{"formula": "KLuO2", "sg": "R-3m", "xc": "ML-G0W0 with spin-orbit coupling", "predicted band gap [eV]": 6.36}
{"formula": "bilayer ZrSeO", "xc": "ML-r²SCAN+rVV10", "remark": "this method failed a lab check", "work of separation [J/m²]": 0.325}
{"formula": "SrSnO3/SrHfO3 interface, (001) orientation, at the in-plane lattice constant of SrTiO3", "xc": "an ML model of a dielectric-dependent hybrid+SOC", "remark": "this method failed a lab check", "electron barrier from the first layer into the second [eV]": 1.99}
{"formula": "Ba3Ge2As4", "sg": "C2/c", "xc": "ML-r²SCAN+rVV10", "predicted band gap [eV]": 0.79}
{"formula": "amorphous 54.2HfO2·28.1TeO2·13.5SiO2·4.2La2O3", "xc": "ML-r²SCAN", "remark": "a learned potential made the glass", "static dielectric constant": 15.8}
{"formula": "Bi4InTe7", "sg": "P-3m1", "case": "(0001) surface", "xc": "an ML model of the study of adsorption in HSE06 (starting from r²SCAN+D4's structures)", "adsorption energy of H by HSE06 [eV]": 0.54}
{"formula": "GaSb(110) on TaSb2(20-1)", "xc": "ML-r²SCAN+rVV10", "remark": "this method failed a lab check", "work of separation [J/m²]": 0.96}
{"formula": "TaV2Pd8", "sg": "C2/m", "xc": "ML-HSE06", "predicted band gap [eV]": 0.00}